These calculated values have been blurred a little, so none is exact

approximate HSE06 gives a complex of the Be vacancy and one B atom in place of a host Be atom at nearest-neighbour separation in α-BeO (remark: some electrons of B_Be–v_Be(-5) may be the host's own; B_Be–v_Be(-5) may not be converged; B_Be(-4) can rearrange into a lower defect; B_Be(-4) may not be converged) a binding energy (positive if they attract) (Fermi level at the conduction band's bottom) of -2.8 eV.
approximate HSE06 predicts that the Si_C-O_i pair in 4H-SiC (remark: the host may rearrange around Si_C–O_i(+4); Si_C–O_i(+4) may not be converged) has an equilibrium binding energy at the valence band's top of 3.42 eV.
approximate HSE06 gives Au atom at an interstitial site with charge +1 in Ge (Fd-3m) (diamond-cubic) a migration barrier (in all three dimensions) of 0.34 eV.
approximate HSE06 predicts that C on the Si sublattice next to an extra H atom between lattice sites in beta-Si3N4 has a charge transition level (-1/-3) below the conduction band minimum of 0.87 eV.
approximate HSE06 gives tin in place of one indium atom paired with interstitial hydrogen in zinc-blende InP a binding energy in the neutral charge state of 1.07 eV.
approximate HSE06 predicts that the F_O substitutional defect paired with C at a site normally held by O at nearest-neighbour distance in α-Al2O3 (remark: C_O–F_O(+4) may not be converged) has a transition level for +4/+3 relative to the VBM of 1.63 eV.
approximate HSE06 predicts that a complex of O on the N sublattice and Li substituting for Al at nearest-neighbour separation in wurtzite AlN (P63mc) has a +1/0 transition level relative to the CBM (downward) of 4.52 eV.
approximate HSE06 predicts that Cl replacing a S atom next to N in place of one S atom in 2H-MoS2 (P63/mmc) has an association energy for Cl_S(+1) + N_S(-1) → Cl_S–N_S(0) of 0.67 eV.